Machine-learning estimates, not calculations

According to ML-estimated DFT-HSE06, the O_i-Mn_i associate in m-HfO2 (remark: shallow levels aren't counted) has a double donor level (+1/+2) above Ev of 2.29 eV.

At the surrogate DFT-HSE06 level, the Cl_N-B_Ga associate in GaN (remark: shallow levels aren't counted) shows a transition level (0/+2) above Ev of 2.94 eV.